Neural-network predictions for materials that may not exist

Compound & Method & Remark & E_form [eV/atom] \\
\hline
amorphous SiTiON (31.6 at.% Si, 2.4 at.% Ti, 62 at.% O and 4 at.% N) & ML-r2SCAN+rVV10 & a learned potential made the glass & -2.84 \\
amorphous C-B-N (25 at.% B and 14 at.% N, balance C, ρ = 2.236 g/cm³) & ML-r2SCAN+rVV10 & a learned potential made the glass & 0.14 \\